A fitted model's guesses for possibly hypothetical materials.

When RhCdO2Cl (space group #149) is calculated with ML-r2SCAN meta-GGA, the electronic part of the relative permittivity at the r²SCAN level is 5.8.
When the (20-1) surface of Y3OGe3 (space group #12) is calculated with ML-r2SCAN meta-GGA, the electron work function is 2.9 eV.